Estimates, from a fitted model

For each compound: ML-estimated Debye temperature [K]; ML-estimated bulk modulus [GPa]; ML-estimated melting point [kelvin]; ML-estimated volume per atom [Å³]
B12 Mn3 Pd1 Rh4 Zn3, 513, 209, 1564, 9.7
Bi1 Nb1 Ni2, 192, 144, 1376, 15.5
C3 Ni1, 693, 163, 1438, 9.1
Re0.23W0.77Si2, 619, 227, 2285, 13.3
Hf1 O4 Sn1 [I41/amd], 466, 211, 2388, 11.9
OCr13, 562, 187, 1852, 11.8
Ho0.4Gd0.6Ni0.92Ge, 300, 107, 1712, 18.0
Sr2CuTeSe6, 200, 39.9, 957, 26